A fitted model's guesses for real and hypothetical materials:

cubic TiN(100)/cubic In2O3(110) / ML-r2SCAN+rVV10 with HSE06 band edges (remark: this method failed a lab check) / electron Schottky barrier -0.5 eV
CsNaO2 [P63/mmc] / ML-r2SCAN meta-GGA / estimated band-gap energy 2.0 eV
La36Mo5SeO72 [No. 2] / ML-r2SCAN+D4 / estimated band-gap energy 2.6 eV
ordered Ge0.3125Si0.6875 [No. 8], Al_Ge defect, at the chemical potential limit most favorable to the defect / ML-r2SCAN with HSE06 band edges (remark: further charges may be stable) / formation energy with the Fermi level at midgap 0.4 eV
amorphous Ga20Sb4Te59Se17 / an ML model of a learned potential / volumetric mass density 5.4 g/cc
Zr5Al3C [No. 193] / ML-DFT (PBEsol) / estimated band-gap energy 0.0 eV
BaTb2Se4 [No. 62] / ML-r2SCAN meta-GGA / optical dielectric constant calculated with r2SCAN 6.2
interface of Si0.40625Ge0.5Sn0.09375 with SiGe (Ge fraction 0.125) on Ge(001) / ML-HSE06+SOC (remark: this method failed a lab check) / valence band offset ΔE_v (positive if lower in Si0.875Ge0.125) 0.3 eV
Pr3Mn2VAu3 [No. 59] / ML-r2SCAN meta-GGA / ħω_p 2.2 eV
Zn7Ga3 [No. 166] / ML-r2SCAN meta-GGA / ΔH_f 0.1 eV per atom
Ba2Ca3Y3P4Au4 [No. 139] / ML-r2SCAN meta-GGA / estimated band-gap energy 0.0 eV
RbCaVS4 [No. 11] / ML-r2SCAN and r2SCAN+rVV10 / high-frequency dielectric constant ε_∞ 4.7
AgAlSe2 [I-42d], Pd on Al's site / ML-r2SCAN with HSE06 band edges (remark: further charges may be stable) / (0/−) level relative to the valence band maximum 1.1 eV
Ca(OH)I·4H2O [No. 2] / ML-r2SCAN and r2SCAN+rVV10 / static dielectric constant ε_0 6.2
Ce2Mn2Mo2Pb4O17 [No. 4], (10-3) surface plane / ML-r2SCAN+U / VBM depth below vacuum 5.5 eV
S52Sb24Se13Ge11 glass / an ML model of a learned potential / volumetric mass density 3.7 g/cc